tetragonal NbNiTe$_3$As (I4/mmm, #139)
functional: ML-r2SCAN+rVV10
N(E$_F$): 0.46 per eV per atom

rhombohedral Ba$_6$Au$_5$N (R$\bar{3}$c, #167)
functional: ML-r2SCAN
N(E$_F$): 0.64 per eV per atom

monoclinic Hf$_3$V$_2$Al$_4$ (C2/m, #12)
functional: ML-r2SCAN
N(E$_F$): 0.46 per eV per atom

tetragonal Ba$_2$Au$_4$Sn$_3$Ge (P$\bar{4}$m2, #115)
functional: ML-r2SCAN
N(E$_F$): 0.43 per eV per atom

monoclinic YHfMgScAs$_4$ (Pm, #6)
functional: ML-r2SCAN
N(E$_F$): 0.10 per eV per atom

monoclinic YMo$_5$Al$_7$ (Cm, #8)
functional: ML-r2SCAN
N(E$_F$): 0.46 per eV per atom

CaSc5Ge6 (Immm)
functional: ML-r2SCAN
N(E$_F$): 0.42 per eV per atom

orthorhombic Ca$_2$HfTa$_3$Ir$_2$N$_{12}$ (Pmma, #51)
functional: ML-r2SCAN
N(E$_F$): 0.18 per eV per atom

tetragonal BaNi$_2$Zr$_4$ (I4/mmm, #139)
functional: ML-r2SCAN
N(E$_F$): 0.9 per eV per atom

Ca2Ag6Sn5Pd3 (P42/mmc)
functional: ML-r2SCAN
N(E$_F$): 0.37 per eV per atom

orthorhombic CoSnCu (Pmn2$_1$, #31)
functional: ML-r2SCAN
N(E$_F$): 0.42 per eV per atom

LaIr2AlGe (P4/nmm)
functional: ML-r2SCAN
N(E$_F$): 0.64 per eV per atom

hexagonal Ca$_2$Zn$_6$Si$_3$ (P$\bar{6}$2m, #189)
functional: ML-r2SCAN
N(E$_F$): 0.20 per eV per atom

hexagonal Zr$_3$Ta$_3$FeAl$_2$ (P$\bar{6}$2m, #189)
functional: ML-r2SCAN
N(E$_F$): 0.8 per eV per atom

Ni2Cu2GeSi (P4mm)
functional: ML-r2SCAN
N(E$_F$): 0.37 per eV per atom

orthorhombic LiCo$_2$Rh (Pmm2, #25)
functional: ML-r2SCAN
N(E$_F$): 0.68 per eV per atom

cubic Ni$_2$PdNpO$_8$ (P$\bar{4}$3m, #215)
functional: ML-r2SCAN+U
N(E$_F$): 0.30 per eV per atom

cubic Y$_2$NiTe$_4$Pd$_6$Au$_3$ (Fd$\bar{3}$m, #227)
functional: ML-r2SCAN
N(E$_F$): 0.38 per eV per atom

rhombohedral YCrCo$_4$ (R3, #146)
functional: ML-r2SCAN
N(E$_F$): 1.0 per eV per atom

cubic AlCo$_4$Pt (F$\bar{4}$3m, #216)
functional: ML-r2SCAN
N(E$_F$): 0.7 per eV per atom

tetragonal HfRuPtAl (I$\bar{4}$m2, #119)
functional: ML-r2SCAN
N(E$_F$): 0.20 per eV per atom

Pt5InSb (P4/mmm)
functional: ML-r2SCAN
N(E$_F$): 0.16 per eV per atom

rhombohedral Ga$_2$NiRhPt$_6$ (R$\bar{3}$m, #166)
functional: ML-r2SCAN
N(E$_F$): 0.65 per eV per atom

rhombohedral SrCa$_2$Pd$_9$ (R$\bar{3}$m, #166)
functional: ML-r2SCAN
N(E$_F$): 0.7 per eV per atom